Output of a DFT surrogate for real and hypothetical materials (not first-principles results):

When CaHg₃Te₄(1 0 0) (No. 215) is calculated with ML-r2SCAN meta-GGA, the ionization potential is 5.52 eV. We ran ML-r2SCAN meta-GGA on a dilute solid solution of tin in body-centered cubic nickel and found that its solution enthalpy referenced to the pure solute element is 0.05 eV. When β-Al0.75Ga1.25O3/β-Al1.25Ga0.75O3 on β-Al1.5In0.5O3(010) is calculated with an ML model of a dielectric-dependent hybrid+SOC (remark: this method failed a lab check), the VBM of β-Al₀.₇₅Ga₁.₂₅O₃ relative to β-Al₁.₂₅Ga₀.₇₅O₃ is 0.10 eV. When ZrCo₃ (No. 225) is calculated with ML-r2SCAN meta-GGA, the bulk modulus K is 165 GPa. When melt-quenched amorphous S63Sb17Si20 is calculated with an ML model of a learned potential, the density (d) is 2.54 g/cm3. We ran ML-r2SCAN meta-GGA on Ta₃Cu₂FeZrY₂ (No. 38) and found that its E_form is 0.02 eV/atom. When GaFeLa₃S₇(112̄0) (No. 173) is calculated with ML-r2SCAN meta-GGA, the ionization potential is 3.49 eV. We ran ML-r2SCAN meta-GGA on Sc₃Mg₄S₈ (No. 12) and found that its plasma frequency is 2.56 eV.